{"compound": "Ca3Mo3O12Ti2", "space_group": "Ia-3d, #230", "method": "ML-r²SCAN+U", "effective mass of a hole (m*_h) [m_e]": 5.4}
{"compound": "La0.5Bi0.5AlO3/LaGaO3 interface, (001) orientation, at the in-plane lattice constant of LaAlO3", "method": "an ML model of a dielectric-dependent hybrid+SOC", "remark": "this method failed a lab check", "conduction band lineup (second layer measured from the first layer) [eV]": 1.04}
{"compound": "As3Bi2Ge3Se5", "space_group": "Pmmn, #59", "method": "ML-DFT (r2SCAN)", "intrinsic resistivity at 300 K [μΩ-cm]": 67}
{"compound": "tetragonal Li2CN2(101) covered by orthorhombic NiSi(001)", "method": "ML-r²SCAN+rVV10", "remark": "this method failed a lab check", "work per unit area to separate the interface into two free surfaces [J/m^2]": 0.85}
{"compound": "AuGaInPd", "space_group": "Pm-3m, #221", "method": "ML-DFT (r2SCAN)", "predicted band gap E_g [eV]": 0.00}
{"compound": "AlAsSe", "space_group": "P21/m, #11", "method": "ML-r²SCAN+rVV10", "electron effective mass m* [m_e]": 0.39}
{"compound": "Cr2Fe7Hf9Rh9", "space_group": "Cmmm, #65", "method": "ML-DFT (r2SCAN)", "ΔE_f [eV atom⁻¹]": -0.54}
{"compound": "CdCu2SiTe4", "space_group": "I-42m, #121", "system": "substitutional Y on the Cd site (YCd)", "method": "ML-hybrid DFT (HSE06)", "remark": "further charges may be stable", "(+/0) CTL above the VBM [eV]": 1.21}
{"compound": "Cs2Zn(SO4)2·6H2O", "space_group": "P21/c, #14", "method": "ML-DFT (r2SCAN)", "total (electronic + ionic) dielectric constant": 6.05}
{"compound": "La2Ni5Zn5", "space_group": "Pmmm, #47", "system": "neutral Ni vacancy (VNi), Ni-rich", "method": "ML-DFT-PBEsol", "formation energy E_f [eV]": 0.95}
{"compound": "O5SnTb2", "space_group": "Pbam, #55", "method": "ML-hybrid DFT (HSE06)", "remark": "4f levels left out", "predicted band gap E_g [eV]": 4.12}
{"compound": "film of Cu(111) on scheelite-type SrMoO4(001)", "method": "ML-r²SCAN+rVV10 with HSE06 band edges", "n-SBH [eV]": 0.94}